ML-r²SCAN+rVV10 with HSE06 band edges gives YSb(100)/cubic LaAlO3(110) (remark: this method failed a lab check) an electron barrier of 0.8 eV.

ML-r²SCAN+rVV10 with HSE06 band edges predicts that Fm-3m Au(111) on C2/m Lu2Si2O7(110) (remark: this method failed a lab check) has an electron barrier of 3.2 eV.

ML-r²SCAN+rVV10 with HSE06 band edges predicts that WC(10-10)/BaTiF6(01-12) (remark: this method failed a lab check) has an electron barrier of 1.8 eV.

ML-r²SCAN+rVV10 with HSE06 band edges predicts that Ni(111)/CdSiAs2(110) (remark: this method failed a lab check) has an electron barrier of 0.5 eV.

ML-r²SCAN+rVV10 with HSE06 band edges gives Lu(0001)/Na3P(0001) (remark: this method failed a lab check) an electron barrier of -0.3 eV.

ML-r²SCAN+rVV10 with HSE06 band edges predicts that Ta(110)/cubic La2O3(110) (remark: this method failed a lab check) has an electron barrier of 0.8 eV.

ML-r²SCAN+rVV10 with HSE06 band edges gives PdCoO2(0001)/SrSnO3(001) (remark: this method failed a lab check) an electron barrier of 0.7 eV.

ML-r²SCAN+rVV10 with HSE06 band edges gives CaAg(111)/GaAs(111)B (remark: this method failed a lab check) an electron barrier of 0.7 eV.

ML-r²SCAN+rVV10 with HSE06 band edges gives PdTe2(0001)/rhombohedral BaTiO3(11-20) (remark: this method failed a lab check) an electron barrier of 1.2 eV.

ML-r²SCAN+rVV10 with HSE06 band edges predicts that Pbcn Mo2C(101) on Fm-3m MgO(100) (remark: this method failed a lab check) has an electron barrier of 2.8 eV.

ML-r²SCAN+rVV10 with HSE06 band edges predicts that Pt(111)/CdP2(100) (remark: this method failed a lab check) has an electron barrier of 1.1 eV.

ML-r²SCAN+rVV10 with HSE06 band edges predicts that FeCo(110)/Al4SiC4(10-10) (remark: this method failed a lab check) has an electron barrier of 0.8 eV.